These calculated values have been blurred a little, so none is exact.

Question: For migration of the Co interstitial in rhombohedral lithium tantalate (No. 161, q = +1, unpaired electrons: 2), what is the energy barrier for migration within the (0 0 1) plane in approximate r²SCAN? Answer: about 1.14 eV.
Question: For migration of the O_{C}–Vac_{C} pair in diamond-cubic carbon (No. 227, q = -1, unpaired electrons: 3) (remark: The lowest form's or the saddle's largest moves, in the smaller cell and then in HSE06, add up to over 0.8 Å, so HSE06's value is less sure; If the spin changes on the way, to 1 unpaired electrons, the barrier in r2SCAN could be as low as 4.81 eV; If the spin changes on the way, to 1 unpaired electrons, the barrier in HSE06 could be as low as 5.16 eV), what is the highest transition state energy for dopant hopping in approximate r²SCAN? Answer: about 4.89 eV.
The table lists the approximate r²SCAN charge-state transition level (-1/+1) referenced to the VBM for Al at the Sc position adjacent to a H interstitial in bixbyite scandia (remark: Al_Sc–H_i(-1) is lower with its parts further apart) as 3.05 eV.
According to approximate HSE, the three-dimensional migration energy for migration of the Ge interstitial in anatase titania (No. 141, q = +4) equals 1.49 eV.
The approximate r²SCAN functional places the segregation energy at the most favorable site for the Ta(Rh) alloy at 400 K at about -0.21 eV.
In the approximate HSE description of Ta on Hf's site next to interstitial H in HfZrO4 (Pc, an ordered alloy) (remark: some electrons of Ta_Hf–H_i(-5) may be the host's own; Ta_Hf–H_i(-5) may not be converged; some electrons of Ta_Hf–H_i(-6) may be the host's own; Ta_Hf–H_i(-6) may not be converged; the host may rearrange around Ta_Hf–H_i(-6)), the charge-state transition level (-6/-5) referenced to the VBM is about 5.66 eV.
What does approximate HSE06 + SOC give for the conduction band offset ΔEc (positive if lower in InAs0.8125P0.1875) of InAs0.8125P0.1875/InAs on InAs(001)? about -0.3 eV.
When GaP(110) (F-43m) contacted by Ir(110) (Fm-3m) (remark: this method failed a lab check: a barrier's change between two metals on one substrate) is treated with approximate r²SCAN+rVV10 with HSE06 band edges, the Schottky barrier to the conduction band is 0.7 eV.
For the interface segregation energy with respect to a bulk-like site in Si0.75Ge0.25 for Li as an interstitial at the interface of Si on Si0.75Ge0.25(001) (1.66×10¹⁴ per cm²) (remark: the alloy is an ordered stand-in), the approximate HSE value is about -0.07 eV.
The approximate r²SCAN+rVV10 with HSE06 band edges valence band offset ΔEv (positive if lower in PdS2) for a PdS2/WSe2 van der Waals heterostructure (remark: this method failed a lab check: barrier for holes) is 0.74 eV.
For a system consisting of Zr at the La position adjacent to a native O interstitial in A-type lanthana (remark: the host may rearrange around Zr_La–O_i(-3)), the approximate HSE charge-state transition level (-3/-1) under the CBM is about 0.09 eV.
In the approximate r²SCAN (VASP, on a learned potential's structure, cutoff ev: 450, grain ang: 13, mesh ang: 32, relaxed ang: 9) description of a Σ19(331) boundary in copper with sulfur replacing the host atom at the spacious site in a cell enlarged 2-fold, the segregation energy normalized by the number of defects is -1.17 eV.
As for ScAl3 on BeTe(110) (remark: this method failed its lab check), the Schottky barrier to the valence band with approximate r²SCAN with HSE06 band edges comes out at about 0.8 eV.
In the case of BiGa0.75Lu0.25O3/NaTa0.75Sb0.25O3 on BiGa0.75Lu0.25O3(001), the valence band offset ΔEv (positive if lower in NaTa0.75Sb0.25O3) from approximate dielectric-dependent hybrid + SOC is 1.23 eV.
Based on approximate r²SCAN, the three-dimensional migration energy for migration of the La interstitial in rutile germania (No. 136, q = +3) (remark: r2SCAN's barrier changed by -0.31 eV from the smaller supercell to the larger, so it may not be converged in the cell's size; In r2SCAN a form with the displaced host atom further from the guest, or the host further rearranged, lies up to 0.1 eV below the lowest compact form) is estimated at 2.0 eV.
